{"compound": "ScTaO4 (scandium orthotantalate)", "space_group": "Cmmm", "method": "ML-r²SCAN", "m_h [m_0]": 1.95}
{"compound": "C10H22N4O8", "space_group": "P1", "method": "ML-r²SCAN", "m_h [m_0]": 13.0}
{"compound": "CoHgF5", "space_group": "C2/m", "method": "ML-r²SCAN+U", "m_h [m_0]": 3.07}
{"compound": "Zn2Eu2RbKCl12", "space_group": "C2/c", "method": "ML-r²SCAN+rVV10", "m_h [m_0]": 8.3}
{"compound": "RhMgNaF6", "space_group": "P-31c", "method": "ML-r²SCAN", "m_h [m_0]": 27.8}
{"compound": "LuO(OH) (lutetium oxide hydroxide)", "space_group": "P21/m", "method": "ML-r²SCAN", "m_h [m_0]": 1.53}
{"compound": "BSb (boron antimonide)", "space_group": "R-3m", "method": "ML-r²SCAN", "m_h [m_0]": 0.290}
{"compound": "Bi2CaF8", "space_group": "C2/m", "method": "ML-r²SCAN", "m_h [m_0]": 2.04}